Estimates, from a fitted model

Columns: ML-estimated forbidden gap [eV]; ML-estimated Debye temperature [kelvins]
CaZnTeO 2.78 258
Ta2As2PbO11 3.59 337
Mo2F4Cl4O 1.76 186
Pb0.9Ba0.1HfO3 3.52 357
P(CuS)3 2.13 233
DyIn3Se0.6S5.4 1.47 254
Y3BiSeI9Cl 1.91 127
Ag2SrGeS3.3Se0.7 1.78 211
Cs2SnI2F4 (space group Fm-3m) 2.40 125
Ca3Ga2As4 1.19 293
Sn2SbS1.74Se0.26I3 (space group Cmcm) 1.56 147
Se0.9S0.1 1.96 153
GeO 1.97 380
ZnWS4 2.09 208
AgScSeS 1.64 232
LaAl(SbO4)2 3.76 441